Crystal  Symmetry  System  Theory  Remark  Result
CrCu  Pmma, #51  Cr–Cu antisite pair, charge: 0  ML-r²SCAN  -  energy to exchange two nearby atoms 0.8 eV
Pt3Sn(111)/monolayer PtS2 junction  -  -  ML-r2SCAN+rVV10 with HSE06 band edges  this method failed a lab check  electron barrier 1.0 eV
monoclinic MoTe2(001) on orthorhombic Si2CN4(100)  -  -  ML-r2SCAN+rVV10 with HSE06 band edges  this method failed a lab check  electron barrier 3.5 eV
C2Cl6O6Sr  P2_12_12_1, #19  -  ML-r2SCAN+rVV10  -  energy of formation -1.1 eV per atom
AgAs2(011)  P2_1/c, #14  -  ML-r²SCAN  -  ionization potential 4.7 eV
Zr9Al18Zn6Mo2  C2/m, #12  -  ML-r²SCAN  -  resistivity at 300 K 46 μΩ cm
Mo3Ta/amorphous SiO2 interface  -  -  ML-r²SCAN  a learned potential made the glass  unrelaxed work of separation 2.0 J/m²
Ba2PbCl6  Fm-3m  -  ML-r2SCAN+rVV10  -  hole mass 1.4 m_e
amorphous Sb44Ga16B9S31  -  -  ML-r2SCAN+rVV10  a learned potential made the glass  formation energy -0.3 eV/atom
AgSiNO  R-3, #148  -  ML-r2SCAN+rVV10  -  estimated band gap 1.9 eV
Rb2ZrF6(331)  Fm-3m, #225  -  ML-r2SCAN+rVV10  -  surface energy 0.3 J/m²
2L-La2I5  -  -  ML-r2SCAN+rVV10  this method failed a lab check  work of separation 0.22 J/m²
Bi8CoSe7  Fm-3m  -  ML-r2SCAN+rVV10  -  shear modulus 19 GPa
MgZnBe2Te4  I-4, #82  -  ML-HSEsol  -  estimated band gap 2.7 eV
Co4Sb9As3  R3, #146  -  ML-r2SCAN+rVV10  -  bulk modulus 102 GPa
PH4Br  P3m1, #156  -  ML-r2SCAN+rVV10  -  bulk modulus 15 GPa
CsNbB2O6  Pmn2_1, #31  -  ML-r²SCAN  -  bulk modulus 55 GPa
junction between KSbO3 and Ba0.5Ca0.5TiO3, pseudomorphic on KTaO3(001)  -  -  an ML model of a dielectric-dependent hybrid with spin–orbit coupling  this method failed a lab check  hole barrier from the first layer into the second -0.6 eV
Y2PtSi2  C2/m, #12  -  ML-r²SCAN  -  plasma frequency 2.6 eV
crystalline Ta3HfC4/amorphous ZrO2 interface  -  -  ML-r²SCAN  a learned potential made the glass  unrelaxed work of separation 2.2 J/m²
CaZn5Ge2Sb2O15  C2/c, #15  -  ML-HSE  without LO-TO splitting  top optical phonon 806 cm⁻¹
ZnBaPdF6(10-10)  P-31c, #163  from the bulk band edges  ML-HSE  -  ionization potential 7.5 eV
amorphous Ge–Sb–Se (41 at.% Ge, 35 at.% Sb and 24 at.% Se)  -  -  ML-r2SCAN with HSE06's shift  a learned potential made the glass; this method failed a lab check  estimated Tauc gap 0.3 eV
Ba2La2O5(100)  C2/m, #12  from the bulk band edges  ML-HSE  -  ionization potential 4.0 eV
PdGeO3(0001)  R-3, #148  -  ML-r²SCAN  -  ionization potential 5.0 eV
Sr3Ga3NbSi2O14  P321, #150  -  ML-r²SCAN  -  electronic permittivity 3.3
CaHf2SiN2  R-3m, #166  -  ML-r²SCAN  -  estimated band gap 0.0 eV
BaAlO(BO3)  P2_1/c, #14  (010)-oriented surface  ML-r2SCAN+rVV10  -  surface energy 0.9 J/m²
Y2W3O12  Pbcn  -  ML-r2SCAN+U  -  estimated band gap 5.3 eV
In2TeS5  P1, #1  -  ML-GW (G0W0@r2SCAN)  -  estimated band gap 2.9 eV
Al(111)/monolayer SnO junction  -  -  ML-r2SCAN+rVV10 with HSE06 band edges  this method failed a lab check  electron barrier 1.6 eV
HfMnAl5  P4/mmm, #123  -  ML-r²SCAN  -  estimated band gap 0.0 eV